Approximate values: calculated results with some random noise added.

Entry for the Ga0.375Al0.625Sb/GaSb heterojunction, coherently strained to (001)-oriented InAs: approximate HSE06 + SOC conduction-band edge of GaSb above that of Al0.625Ga0.375Sb = -0.59 eV.
According to approximate HSE06 + SOC, the conduction-band edge of Zn0.5625Cd0.4375S above that of Hg0.375Mg0.625S for the Mg0.625Hg0.375S/Cd0.4375Zn0.5625S heterojunction, coherently strained to (001)-oriented GaAs equals 0.4 eV.
At the approximate HSE06 + SOC level, the conduction-band edge of GaSb above that of GaAs0.3125Sb0.6875 for the GaSb0.6875As0.3125/GaSb heterojunction, coherently strained to (001)-oriented GaP0.125Sb0.875 is about 0.4 eV.
This section concerns the Al0.75Ga0.25As0.625Sb0.375/Ga0.75In0.25As heterojunction, coherently strained to (001)-oriented InP, whose conduction-band edge of In0.25Ga0.75As above that of Al0.75Ga0.25As0.625Sb0.375 in approximate HSE06 + SOC is about -0.79 eV.
If you need the conduction-band edge of Hg0.4375Zn0.5625Te above that of Zn0.4375Mg0.5625Te for the Mg0.5625Zn0.4375Te/Zn0.5625Hg0.4375Te heterojunction, coherently strained to (001)-oriented Hg0.4375Zn0.5625Te, approximate HSE06 + SOC gives about -0.97 eV.
As for the Al0.1875In0.8125As/AlSb heterojunction, coherently strained to (001)-oriented GaSb, the conduction-band edge of AlSb above that of In0.8125Al0.1875As with approximate HSE06 + SOC comes out at 1.03 eV.
Modelling InAs/In0.25Ga0.75Sb on GaSb(001) with approximate HSE06 + SOC, one finds that the conduction-band edge of In0.25Ga0.75Sb above that of InAs is 0.7 eV.
Based on approximate HSE06 + SOC, the conduction-band edge of InAs above that of In0.125Al0.1875Ga0.6875Sb for the In0.125Al0.1875Ga0.6875Sb/InAs heterojunction, coherently strained to (110)-oriented InAs is estimated at about -1.1 eV.
We consider the In0.1875Al0.6875Ga0.125N/GaN heterojunction, coherently strained to (0001)-oriented ZnO, for which the approximate HSE06 + SOC conduction-band edge of GaN above that of In0.1875Al0.6875Ga0.125N is about -0.25 eV.
What does approximate HSE06 + SOC give for the conduction-band edge of In0.5Al0.5As0.875Sb0.125 above that of In0.3125Ga0.6875Sb of the Ga0.6875In0.3125Sb/In0.5Al0.5As0.875Sb0.125 heterojunction, coherently strained to (110)-oriented GaSb? -0.42 eV.
This section concerns the GaP0.5As0.5/Al0.375Ga0.625As0.5P0.5 heterojunction, coherently strained to (110)-oriented GaAs0.5P0.5, whose conduction-band edge of Al0.375Ga0.625As0.5P0.5 above that of GaAs0.5P0.5 in approximate HSE06 + SOC is -0.24 eV.
Within the approximate HSE06 + SOC approximation, the conduction-band edge of In0.375Al0.1875Ga0.4375As0.5P0.5 above that of AlAs0.75P0.25 for the AlP0.25As0.75/In0.375Al0.1875Ga0.4375As0.5P0.5 heterojunction, coherently strained to (001)-oriented GaAs takes the value about 0.16 eV.
With approximate HSE06 + SOC, the conduction-band edge of In0.625Al0.375P above that of Al0.1875Ga0.8125As for Al0.1875Ga0.8125As/In0.625Al0.375P on GaAs(001) is about 0.18 eV.
Going by approximate dielectric-dependent hybrid + SOC, the conduction-band edge of β-Al0.75In0.25GaO3 above that of β-Al0.25Ga1.75O3 for the β-Ga1.75Al0.25O3/β-In0.25Al0.75GaO3 heterojunction, coherently strained to (010)-oriented β-Al0.25Ga1.75O3 should be about 0.0 eV.
Approximate HSE06 + SOC conduction-band edge of GaAs0.1875Sb0.8125 above that of InAs0.6875Sb0.3125 for the InSb0.3125As0.6875/GaSb0.8125As0.1875 heterojunction, coherently strained to (001)-oriented GaSb (remark: a layer has next to no gap): 0.7 eV.
With approximate HSE06 + SOC, the conduction-band edge of Al0.1875Ga0.8125As above that of Al0.6875Ga0.3125As for the Ga0.3125Al0.6875As/Ga0.8125Al0.1875As heterojunction, coherently strained to (001)-oriented GaAs is about -0.19 eV.
Using approximate HSE06 + SOC, we find that the conduction-band edge of In0.25Ga0.75As above that of InP for InP/In0.25Ga0.75As on InP(110) is about -0.30 eV.
